Formula  Functional  Remark  Predicted Tauc band gap [eV]
gallium-germanium-antimony-tellurium glass (44 at.% Ga, 11 at.% Ge, 21 at.% Sb and 24 at.% Te)  ML-r2SCAN with HSE06's shift  a learned potential made the glass; this method failed a lab check  0.52
calcium-tellurium-selenium-sulfur glass (40 at.% Ca, 8 at.% Te, 19 at.% Se and 33 at.% S)  ML-r2SCAN with HSE06's shift  a learned potential made the glass; this method failed a lab check  2.31
silicon-arsenic-selenium glass (51 at.% Si, 22 at.% As and 27 at.% Se)  ML-r2SCAN with HSE06's shift  a learned potential made the glass; this method failed a lab check  1.56
gallium-germanium-tellurium-selenium glass (12 at.% Ga, 53 at.% Ge, 6 at.% Te and 29 at.% Se)  ML-r2SCAN with HSE06's shift  a learned potential made the glass; this method failed a lab check  0.61
Si<sub>32.8</sub>Ba<sub>8.2</sub>O<sub>29.5</sub>N<sub>29.5</sub> glass  ML-r2SCAN with HSE06's shift  a learned potential made the glass; this method failed a lab check  4.75
Ti<sub>19.9</sub>Si<sub>19.1</sub>O<sub>26.8</sub>N<sub>34.1</sub> glass  ML-r2SCAN with HSE06's shift  a learned potential made the glass; this method failed a lab check  3.21
Si<sub>29</sub>La<sub>4.8</sub>Al<sub>2.9</sub>O<sub>50.6</sub>N<sub>12.7</sub> glass  ML-r2SCAN with HSE06's shift  a learned potential made the glass; this method failed a lab check  5.59
Zr<sub>16.6</sub>Hf<sub>13.6</sub>Al<sub>3.7</sub>O<sub>66</sub> glass  ML-r2SCAN with HSE06's shift  a learned potential made the glass; this method failed a lab check  5.24